None of the values below was calculated or measured; each is a machine-learned estimate of what the named method would yield. Some random noise has been added.

ML-predicted HSE06 | the first-neighbour pair formed by the P-on-N substitution and F at an interstitial site in cubic BN | pair dissociation energy (energy needed to split the neutral pair into isolated neutral defects) | about 1.5 eV
The ML-predicted HSE06 result for the pairing energy (isolated neutral defects minus neutral pair, positive if bound) of one Nb atom in an interstitial position with substitutional Mg on the Ga site as its nearest neighbour in GaP (F-43m) is 2.3 eV.
The ML-predicted r2SCAN functional places the impurity-modified work of separation for Y(0001) deposited over an amount of N equivalent to 0.67 ML on MoN(10-10) (δ-MoN structure) (remark: not checked against measurements) at 2.6 J/m2.
Note that the ML-predicted r2SCAN segregation energy (negative when the best interface site is more stable than a site inside the semiconductor) for the Pt3Pb (relaxed from COD 1523554)/Si(001) heterointerface hosting the Cl_i defect (remark: an idealized interface) is -3.6 eV.
For the pair stabilization energy (energy saved by combining two neutral defects into a neutral complex) for a defect pair in polar orthorhombic HfO2 with one P atom in place of a host Hf atom next to an extra Sc atom between lattice sites, the ML-predicted HSE06 value is about 3.9 eV.
Property: interfacial segregation energy (energy at the preferred interface site, taking the semiconductor interior as zero); system: one Sb atom in place of a host Si atom at the Si(110) face beneath a layer of CoSi2 (remark: an idealized interface); ML-predicted r2SCAN value: -0.8 eV.
[ML-predicted HSE06] The complex binding energy (sum of the two neutral formation energies minus that of the neutral pair) for SiGe, ordered as zinc blende (the real alloy is random) with Ni at a site normally held by Si sitting right next to a single Ni atom replacing Si is 0.53 eV.
ML-predicted r2SCAN puts the relaxed work of separation for the Nb(110)-on-rock salt-type MgO(001) interface carrying S at 0.89 monolayer coverage (remark: not checked against measurements) at 0.39 J/m2.
Based on ML-predicted HSE06, the binding energy (cost of moving the two defects far apart, all species neutral) for the Fe_Zn substitutional defect immediately neighbouring an interstitial Zr atom in ZnTe is estimated at 2.4 eV.
For a system consisting of one vanadium atom in an interstitial position and As occupying one O site in adjacent positions in the rhombohedral LaAlO3 lattice (remark: all defects neutral), the ML-predicted HSE06 binding energy is 4.6 eV.
Based on ML-predicted HSE06, the binding energy (cost of moving the two defects far apart, all species neutral) for the nearest-neighbour configuration of Ta at an interstitial site and vanadium at a site normally held by B in bulk hexagonal BN is estimated at 1.55 eV.
Here the work of separation (relaxed, with the impurity staying on whichever surface gives the lower energy) for an overlayer of Na(110) on corundum-type Al2O3(0001) with an amount of F equivalent to 1 ML at the buried interface (remark: not checked against measurements) is given by ML-predicted r2SCAN as 1.7 J/m2.
The predicted interfacial segregation energy for a substitutional Sn atom at an interface site in the Er5Si3/Ge(001) stack (remark: an idealized interface), using ML-predicted r2SCAN, is -0.3 eV.
For a film of Ta(110) on WSi2(101) (molybdenum disilicide structure) with 7.4e14 Cr atoms per square centimetre at the interface (remark: this method has passed no lab check, and failed one on pairs that react), ML-predicted r2SCAN+rVV10 gives the film-substrate work of separation (including relaxation, with the impurity remaining on the surface where it is more stable) as 4.16 J/m2.
ML-predicted r2SCAN | TiAl(101) bonded to ZrO2(210) (polar orthorhombic hafnia structure) with 11.2 H atoms per square nanometre in between (remark: not checked against measurements) | relaxed adhesion energy (work per area to split the interface, minimized over which surface keeps the impurity) | 0.7 J/m2
For a defect pair in SiGe with Mn substituting for Si next to one Sc atom in an interstitial position, ML-predicted HSE06 gives the defect-pair binding energy (all species neutral, positive for attraction) as 2.6 eV.
System: the Cr interstitial at an interface site in the Zn/Ge(001) stack (remark: an idealized interface); functional: ML-predicted r2SCAN; interfacial segregation energy: about -2.2 eV.
Within ML-predicted r2SCAN, the segregation energy (negative when the best interface site is more stable than a site inside the semiconductor) for ZrGe on Si(001) with the Fe interstitial at the interface (remark: an idealized interface) comes to -2.8 eV.
